{"formula": "non-crystalline Ge0.14As0.27Te0.59", "xc": "an ML model of a learned potential", "mass per unit volume [g/cc]": 5.3}
{"formula": "Mg5Ta4O15", "sg": "P3", "xc": "ML-HSE", "estimated band gap E_g [eV]": 5.4}
{"formula": "amorphous B58Al19Si15Ca8 oxide", "xc": "ML-r2SCAN+rVV10", "remark": "a learned potential made the glass", "formation energy per atom [eV per atom]": -2.8}
{"formula": "AsN4Br4", "sg": "P4/nnc", "xc": "ML-HSE", "estimated band gap E_g [eV]": 2.0}
{"formula": "non-crystalline Sr0.39Si0.37Y0.24O1.49", "xc": "ML-r²SCAN", "remark": "a learned potential made the glass", "formation energy per atom [eV per atom]": -3.3}
{"formula": "ordered CdTe0.5Se0.5", "sg": "#122", "case": "Vac_Cd, in the growth regime where the defect forms most readily", "xc": "ML-r2SCAN+rVV10 with HSE06 band edges", "remark": "further charges may be stable", "formation energy with the Fermi level at midgap [eV]": 1.6}
{"formula": "TlCdZrF7", "sg": "#63", "xc": "ML-DD-RSH-CAM with spin-orbit coupling", "estimated band gap E_g [eV]": 8.6}
{"formula": "PdCoO2(01-12) (R-3m)/HfMo2(110) (Fd-3m) interface", "xc": "ML-r2SCAN+rVV10", "remark": "this method failed a lab check", "work of separation per unit area [J/m2]": 3.9}
{"formula": "1L-WS2 on an As(01-12) electrode", "xc": "ML-r2SCAN+rVV10 with HSE06 band edges", "remark": "this method failed a lab check", "electron injection barrier [eV]": 0.7}
{"formula": "Sc10Ta6MnTe10Se9", "sg": "#156", "xc": "ML-r2SCAN+rVV10", "B_0 [GPa]": 76}
{"formula": "BaYLuGa2B2O10", "sg": "#2", "xc": "ML-r2SCANh", "high-frequency dielectric constant ε_∞": 3.3}
{"formula": "CaAg2O4", "sg": "Pbcm", "xc": "ML-r2SCAN+U", "effective mass (holes) [m0]": 4}